* tetragonal MgV2O4 in #88, vacancy-mediated Mg self-diffusion, ion charge: 2, path: the easiest: ML-HSE06 on a learned potential's paths migration energy ΔE_m 0.6 eV